Estimated by a model fitted to DFT

diamond-cubic Ge, 1NN complex of a vacant Ge site with the Zn_Ge substitutional defect by ML-predicted HSE06 (remark: shallow levels aren't counted) => position of the 0/-1 level above the VBM 0.06 eV
Si-I, Zn on the Si sublattice in the first coordination shell of a single In atom replacing Si by ML-HSE06 (remark: shallow levels aren't counted) => ε(+1/0) above the valence band maximum 0.01 eV
polar orthorhombic HfO2, Lu occupying one Hf site and Y substituting for Hf side by side by ML-predicted HSE06 (remark: shallow levels aren't counted) => transition level for +1/0 relative to the VBM 0.48 eV
Hf0.5Zr0.5O2 in hafnia's polar orthorhombic form, with Hf and Zr in alternate (001) planes, Cd on Hf's site next to a vacancy of Zr by ML-predicted HSE06 (remark: shallow levels aren't counted) => transition level above valence band (-2/-3) 1.98 eV
wurtzite GaN [P63mc], single N vacancy and the Y-on-Ga substitution on neighbouring sites by ML-predicted HSE06 (remark: shallow levels aren't counted) => +3/+2 ionization level above the VBM 0.33 eV
monoclinic ZrO2, Al_Zr-Ga_O complex by ML-predicted HSE06 (remark: shallow levels aren't counted) => transition level above valence band (+2/0) 3.12 eV
β-Ga2O3, complex of Mg at a Ga site and an extra, interstitial Fe atom by ML-estimated HSE06 (remark: shallow levels aren't counted) => thermodynamic +1/0 level above the valence band 2.6 eV
alpha-Al2O3 [R-3c], Li_Al-Na_Al pair by ML-HSE06 (remark: shallow levels aren't counted) => (0/-1) level measured from the valence band maximum 1.55 eV
4H-SiC, Be occupying one Si site directly beside substitutional Li on the C site by surrogate HSE06 (remark: shallow levels aren't counted) => +2/+1 thermodynamic level (from VBM) 0.24 eV
hexagonal BN, Sc_B substitution paired with selenium substituting for nitrogen by ML-predicted HSE06 (remark: shallow levels aren't counted) => transition level above valence band (+1/0) 3.59 eV
bixbyite In2O3, complex of a S atom occupying an O site and substitutional Ti on the In sublattice by ML-predicted HSE06 (remark: shallow levels aren't counted) => +7/+5 level, VBM-referenced 0.53 eV
C [Fd-3m], nearest-neighbor pair of an extra, interstitial chromium atom and silicon in place of one carbon atom by ML-predicted HSE06 (remark: shallow levels aren't counted) => E(+2/+1) − E_VBM 1.78 eV
hafnon (HfSiO4), Sb on Si's site next to Ta on Hf's site by estimated HSE06 (remark: shallow levels aren't counted) => -3/-4 level, VBM-referenced 6.88 eV
α-quartz SiO2, Na substituting for Si beside Ga substituting for Si by surrogate HSE06 (remark: shallow levels aren't counted) => (-3/-4) level measured from the valence band maximum 5.15 eV